Q: What does ML-r2SCAN shifted to the HSE06 gap give for Ca6FeN5 [P63/mcm]?
A: The RI at 589 nm is 2.5.

Q: What does ML-r2SCAN+rVV10 shifted to the HSE06 gap give for Li3AgH4Cl8 [Pbam]?
A: The RI at 589 nm is 1.7.

Task: estimate the ML-r2SCAN+U+rVV10 shifted to the HSE06 gap result for AgRu2F6 [I41/a].
Answer: RI at 589 nm 2.3

Q: What does ML-r2SCAN shifted to the HSE06 gap give for Dy5(BO3)2Cl9 [C2/c]?
A: The RI at 589 nm is 1.8.

Task: estimate the ML-r2SCAN+rVV10 shifted to the HSE06 gap result for Ba2La4MgGa2Te12 [Cc].
Answer: RI at 589 nm 3.4

Task: estimate the ML-r2SCAN shifted to the HSE06 gap result for Ca5Si2Te2 [Cmce].
Answer: RI at 589 nm 3.9

Task: estimate the ML-r2SCAN shifted to the HSE06 gap result for CsCdScF6 [Cm].
Answer: RI at 589 nm 1.5

Q: What does ML-r2SCAN+rVV10 shifted to the HSE06 gap give for Rb2AuSbS4 [Pbcm]?
A: The RI at 589 nm is 2.3.

Q: What does ML-r2SCAN+rVV10 shifted to the HSE06 gap give for C13H17NO3S3 [P-1]?
A: The RI at 589 nm is 1.9.

Task: estimate the ML-r2SCAN shifted to the HSE06 gap result for Li2USiO6 [P42/m].
Answer: RI at 589 nm 1.8

Task: estimate the ML-r2SCAN+rVV10 shifted to the HSE06 gap result for RbTlCeCl6 [P-31c].
Answer: RI at 589 nm 1.9

Q: What does ML-r2SCAN+rVV10 shifted to the HSE06 gap give for HgWO4 [C2/c]?
A: The RI at 589 nm is 2.3.

Q: What does ML-r2SCAN shifted to the HSE06 gap + SOC give for ordered CuGa0.5Al0.5S2 [P-1]?
A: The RI at 589 nm is 2.7.

Q: What does ML-r2SCAN+U shifted to the HSE06 gap give for Fe9Al15O32 [C2]?
A: The RI at 589 nm is 1.9.

Task: estimate the ML-r2SCAN shifted to the HSE06 gap result for BaSr6O(AsO4)4 [R-3m].
Answer: RI at 589 nm 1.8

Q: What does ML-r2SCAN+rVV10 shifted to the HSE06 gap give for Hg2MgS3 [Cc]?
A: The RI at 589 nm is 2.7.

Task: estimate the ML-r2SCAN shifted to the HSE06 gap result for LaYMgO4 [P-3m1].
Answer: RI at 589 nm 2.0

Q: What does ML-r2SCAN+rVV10 shifted to the HSE06 gap give for HfO(C2O4) [Fm-3m]?
A: The RI at 589 nm is 1.7.

Q: What does ML-r2SCAN shifted to the HSE06 gap give for SrPdF4 [I4/mcm]?
A: The RI at 589 nm is 1.6.

Task: estimate the ML-r2SCAN shifted to the HSE06 gap result for Cu2ZnSiTe2Se2 [Fmm2].
Answer: RI at 589 nm 3.3

Task: estimate the ML-r2SCAN+rVV10 shifted to the HSE06 gap result for Rb3BrCl2 [Immm].
Answer: RI at 589 nm 1.6

Q: What does ML-r2SCAN+rVV10 shifted to the HSE06 gap give for MgSn2Ge2Te5 [P42/mnm]?
A: The RI at 589 nm is 4.2.

Task: estimate the ML-r2SCAN shifted to the HSE06 gap result for Ac2SeSF2 [P-3m1].
Answer: RI at 589 nm 2.3

Task: estimate the ML-r2SCAN+rVV10 shifted to the HSE06 gap result for Tl2AgBr3Cl [Amm2].
Answer: RI at 589 nm 1.8